Machine-learning estimates, not calculations

When Sc on W's site next to Si on Se's site in 2H-WSe2 in P63/mmc is calculated with ML-estimated hybrid DFT (HSE06) (remark: shallow levels aren't counted), the charge-state transition level (1+/0) referenced to the VBM is 0.38 eV.
When interstitial Be next to interstitial H in wurtzite GaN in P63mc is calculated with surrogate hybrid DFT (HSE06) (remark: shallow levels aren't counted), the charge-state transition level (3+/1+) referenced to the VBM is 1.44 eV.